Cd4Ga6MoO16 [I-43m] | ML-HSE06 | predicted least direct gap: 4.00 eV
orthorhombic Sn₃Cr₂SbO₉ [No. 40] | ML-r2SCAN+U | volume: 13.0 Å³/atom
rhombohedral Ca₄Zn₃Ni₉Sn₈ [No. 148] | ML-r²SCAN | net moment: 0.001 μB/atom
InCrTiO6 [Amm2] | ML-r2SCAN+U shifted to the HSE06 gap | refractive index at long wavelengths: 2.77
orthorhombic AgIr₂ [No. 58] | ML-r²SCAN | elastic constant (C66): 112.8 GPa
monoclinic LaBiS₃ [No. 11] | ML-r²SCAN | electron density of states mass: 0.94 m_e
triclinic AgCu₂GeF₈ [No. 2] | ML-r²SCAN | elastic constant (C44): 13.8 GPa
Al-ended AlB₂(0001) with a TiN(001) overlayer | ML-r2SCAN+rVV10 (remark: this method failed a lab check) | contact angle: 97 degrees
ScTlSb2 [I-42d], Tm on Sc's site, in the growth that favours it most | ML-r2SCAN+rVV10 with HSE06 band edges (remark: further charges may be stable) | formation energy with Fermi level at valence band top (charge -1): 2.02 eV
monoclinic Zn₂Bi₂O₂Te₃ [No. 12], 300 K | ML-r2SCAN+rVV10 | frequency below which heat is carried (90%): 127 cm-1
CaLa2FeO6 [C2/m] | ML-r2SCAN0, of the electrons alone, at long wavelengths | refractive index: 2.17
Cu2PTe4 [Cmcm] | ML-r²SCAN | interband ε2 (0.75 eV): 14.6